Machine-learning estimates, not calculations

* Hf3Te2 (001)/NiO (100) interface: estimated r2SCAN+rVV10 (remark: this method failed a lab check: work of separation) ideal work of separation 0.7 J/m2
* Fm-3m Ag(110) on I4mm BaSrTi2O6(110) [perovskite (100)]: estimated r2SCAN+rVV10 (remark: this method failed a lab check: work of separation) ideal work of separation 1.1 J/m2
* Fd-3m CoCr2O4(100) on Fm-3m SrF2(110): estimated r2SCAN+rVV10 ideal work of separation 1.2 J/m2
* Mo3Si (100)/Ag (111) interface: estimated r2SCAN+rVV10 ideal work of separation 2.6 J/m2
* P4/nmm PaAs2(001) on Fm-3m HgF2(111): estimated r2SCAN+rVV10 (remark: this method failed a lab check: work of separation) ideal work of separation 2.6 J/m2
* Ga(010) on RuO2(101) (rutile structure): estimated r2SCAN+rVV10 (remark: this method has passed no lab check, and failed one on pairs that react) ideal work of separation 2.4 J/m2
* CoGa (110)/CuInSe2 (103) interface: estimated r2SCAN+rVV10 (remark: this method failed a lab check: work of separation) ideal work of separation 1.5 J/m2
* hexagonal La (0001)/FeAl6 (111) interface: estimated r2SCAN+rVV10 ideal work of separation 2.5 J/m2
* Sb2TeSe2 (0001)/Ba2ZnAs2 (010) interface: estimated r2SCAN+rVV10 ideal work of separation 0.5 J/m2
* P63/mcm Zr5Si3(0001) on Fm-3m Li3Sb(111): estimated r2SCAN+rVV10 (remark: this method failed a lab check: work of separation) ideal work of separation 1.6 J/m2
* NbAu2 (11-20)/Li2Te (111) interface: estimated r2SCAN+rVV10 (remark: this method failed a lab check: work of separation) ideal work of separation 1.1 J/m2
* Pt2Si (112)/cubic PbTiO3 (110) interface: estimated r2SCAN+rVV10 (remark: this method failed a lab check: work of separation) ideal work of separation 1.5 J/m2
* LaCuO3 (01-12)/PbI2 (0001) [4H polytype] interface: estimated r2SCAN+rVV10 (remark: this method failed a lab check: work of separation) ideal work of separation 0.4 J/m2
* TaIr3 (100)/Rb2S3 (110) interface: estimated r2SCAN+rVV10 (remark: this method failed a lab check: work of separation) ideal work of separation 2 J/m2
* PtCoO2 (01-12)/ScNiSb (110) interface: estimated r2SCAN+rVV10 (remark: this method failed a lab check: work of separation) ideal work of separation 3 J/m2
* Fd-3m LaRu2(100) on Pm-3n Mo3Ge(100): estimated r2SCAN+rVV10 ideal work of separation 4.3 J/m2
* MgAg (110)/NdGa2 (0001) interface: estimated r2SCAN+rVV10 ideal work of separation 1.9 J/m2
* RhSi (110)/cubic CuI (110) interface: estimated r2SCAN+rVV10 (remark: this method failed a lab check: work of separation) ideal work of separation 0.9 J/m2
* Si (110)/BaAu2P4 (001) interface: estimated r2SCAN+rVV10 ideal work of separation 1.8 J/m2
* P4/nmm TaMoN(001) on P4/mmm K2PdCl4(001): estimated r2SCAN+rVV10 (remark: this method failed a lab check: work of separation) ideal work of separation 0.9 J/m2
* hexagonal La (0001)/ScPtSb (110) interface: estimated r2SCAN+rVV10 (remark: this method failed a lab check: work of separation) ideal work of separation 2.3 J/m2
* Ti3SiC2 (0001)/ZrSi (010) interface: estimated r2SCAN+rVV10 ideal work of separation 4.2 J/m2
* Ir (100)/MgSb2O6 (001) interface: estimated r2SCAN+rVV10 (remark: this method failed a lab check: work of separation) ideal work of separation 3.1 J/m2
* AgScO2 (01-12)/YScO3 (100) interface: estimated r2SCAN+rVV10 ideal work of separation 1.4 J/m2
* ScPt (111)/SiS2 (100) interface: estimated r2SCAN+rVV10 (remark: this method failed a lab check: work of separation) ideal work of separation 0.6 J/m2
* ZnAs (100)/c-BN (110) interface: estimated r2SCAN+rVV10 ideal work of separation 0.5 J/m2
* tetragonal MoO2 (101)/GaF3 (0001) interface: estimated r2SCAN+rVV10 (remark: this method failed a lab check: work of separation) ideal work of separation 1.7 J/m2
* BaCO3 (001)/ilmenite-type CaSnO3 (01-12) interface: estimated r2SCAN+rVV10 ideal work of separation 1 J/m2
* LaTe (100)/Y2Ti2O7 (100) interface: estimated r2SCAN+rVV10 (remark: this method failed a lab check: work of separation) ideal work of separation 1.2 J/m2
* Ca3BN3 (110)/Al2Ge2O7 (100) interface: estimated r2SCAN+rVV10 ideal work of separation 1.1 J/m2
* Zr2Ni (110)/Ta2GaC (0001) interface: estimated r2SCAN+rVV10 ideal work of separation 4.5 J/m2
* Ni3Si (110)/InF3 (01-12) interface: estimated r2SCAN+rVV10 (remark: this method failed a lab check: work of separation) ideal work of separation 1.4 J/m2